Machine-learning estimates, not calculations

- Ni₂In₃(101̄0)/RbPrSe₂(0001): ML-r2SCAN+rVV10 (remark: this method failed a lab check: work of separation) interface separation energy 0.5 J/m²